# Properties predicted by machine learning for known or invented materials

According to ML-r2SCAN with HSE06 band edges, Au2Ga deposited on α-Ga2O3(11-20) (remark: this method failed a lab check) has a Schottky barrier Φ_n of 0.68 eV. According to ML-HSE06+SOC, the junction between InAsSb (Sb fraction 0.5) and InSb (substrate: Hg0.3125Mg0.6875Te(001)) (remark: this method failed a lab check) has a band offset CBM(InSb) − CBM(InAs0.5Sb0.5) of 0.42 eV. According to ML-r²SCAN, TiSi2 deposited on CdTe(001) has an interface energy E_int of 1.01 J m-2. According to ML-r2SCAN+rVV10, Cd(0001)/1L-ZrNCl has an unrelaxed work of adhesion of 0.36 J m-2. At the ML-HSE06+SOC level, In0.3125Ga0.6875As0.75P0.25/GaAs on In0.1875Ga0.8125As(001) (remark: this method failed a lab check) shows a band offset VBM(In0.3125Ga0.6875As0.75P0.25) − VBM(GaAs) of -0.11 eV. At the ML-HSEsol level, CdMgTe2 (I-42d) shows a high-frequency relative permittivity of 5.93. At the ML-r2SCAN+U level, the (100) facet of monoclinic SrDy2O4 (C2/m) (remark: 4f levels left out) shows an E_vac − E_VBM of 4.18 eV. At the ML-r²SCAN level, orthorhombic Y2SbS5 (Pbam) shows an unscreened plasma frequency of 1.84 eV. At the ML model of the study of adsorption in HSE06+D4 (starting from r2SCAN's structures) level, the (010) surface of Dy3Sc2Te7 (C2/m) shows an O adsorption energy (HSE06+D4) of -1.68 eV. According to ML-HSE06, the (110) facet of orthorhombic indium arsenate (Cmcm) (from the bulk band edges) has an E_vac − E_VBM of 9.92 eV. According to ML-r²SCAN, the Ru(K) alloy at 450 K has a Gibbs free energy of grain boundary segregation of -1.76 eV. According to ML-r2SCAN+rVV10, the V(110)/MoC(10−10) interface (remark: this method failed a lab check) has a work of separation (WoS) of 6.28 J m-2. According to ML-r2SCAN+rVV10, the hexagonal MoS2(0001)/Cu2O(110) interface (remark: this method failed a lab check) has a work of interfacial separation of 0.75 J m-2. At the ML-r2SCAN+rVV10 level, Nb2O5–ZrO2 glass (49.3 mol% Nb2O5, 50.7 mol% ZrO2) (remark: a learned potential made the glass) shows a density of 4.72 g/cm^3. At the ML-r²SCAN level, VIr on β-Ga2O3(010) shows an interface energy E_int of 1.34 J m-2. According to ML-r2SCAN+U, MgIn2CrF6 (I4/mmm) has an effective mass of a hole (m*_h) of 8.9 mₑ. At the ML model of a learned potential level, Ge45Si19Sb7Te10Se19 glass (at.%) shows a density of 4.59 g/cm^3. At the ML-r2SCAN+U level, Sr3CrRu2O9 (P63/mmc) (at 300 K) shows a lattice thermal conductivity κ_l in the absence of isotopic disorder of 3.4 W m⁻¹ K⁻¹. At the ML-r²SCAN level, tetragonal cadmium thioaluminate (I-4) shows a low-frequency dielectric constant of 7.6. According to ML-HSE06, Bi on Ge's site in BaGeO3 (P212121) (remark: further charges may be stable) has a transition level ε(+/0) measured from the VBM of 3.26 eV. According to ML-r2SCAN+rVV10 with HSE06 band edges, AuIn2(111)/1L-MoS2 (remark: this method failed a lab check) has a Schottky barrier Φ_n of 0.42 eV. According to ML-r²SCAN, Pt2Si deposited on CdTe(110) has an interface energy E_int of 0.98 J m-2. At the ML-r²SCAN level, monoclinic Pa12InAs3C8 (Cm) shows a predicted energy band gap of 0.00 eV. According to ML-HSE06 on a learned potential's paths, vacancy-mediated O self-diffusion in triclinic CaZn15V16O48 (P1) (ion charge: -2, path: the easiest) has a migration energy ΔE_m of 0.64 eV.